Machine-learning estimates, not calculations

Task: estimate the ML-predicted r2SCAN+rVV10 result for Fd-3m YRh2(100) on Fd-3m La2Sn2O7(100) (remark: this method failed a lab check: work of separation).
Answer: work of separation 4.29 J/m²

Task: estimate the ML-predicted r2SCAN+rVV10 result for cubic BaZrO3(110) grown on orthorhombic SrN6(011).
Answer: work of separation 1.38 J/m²

Task: estimate the ML-predicted r2SCAN+rVV10 result for P4/mmm NbIr(101) on P63/mmc Er(10-11).
Answer: work of separation 3.62 J/m²

Task: estimate the ML-predicted r2SCAN+rVV10 result for a Ca(001)/Nb-terminated Nb2AlC(0001) (211 MAX structure) stack (remark: this method has passed no lab check, and failed one on pairs that react).
Answer: work of separation 2.23 J/m²

Q: What does ML-predicted r2SCAN+rVV10 give for hexagonal Mg(0001) grown on orthorhombic perovskite GdGaO3(001) (remark: this method failed a lab check: work of separation)?
A: The work of separation is 1.37 J/m².

Q: What does ML-predicted r2SCAN+rVV10 give for half-Heusler LiAlGe(110) grown on tetragonal CuAlS2(110)?
A: The work of separation is 0.75 J/m².

Q: What does ML-predicted r2SCAN+rVV10 give for a Cr(110)/LaPO4(001) (monazite structure) stack (remark: this method failed a lab check: a work of adhesion's change between two substrates)?
A: The work of separation is 1.29 J/m².

Q: What does ML-predicted r2SCAN+rVV10 give for ε-Cu15Si4(100) grown on hexagonal AuSn(10-11)?
A: The work of separation is 2.04 J/m².